Estimates, from a fitted model

ML-estimated volume per atom [Å³]:
LuAgSe2 (space group Pnma): 24.1
CeTm₃S₆: 23.0
Cs6Ce8Ag3S9Cl15: 29.6
Rb₅Mo₈PH₆O₃₂: 14.68
EuVPt₄: 17.29
PbZn₂Ge₂O₇: 13.82
RbEuTe₂O₈: 14.98
Ba₃MoNbO₄.₂₅S₄.₂₅: 20.9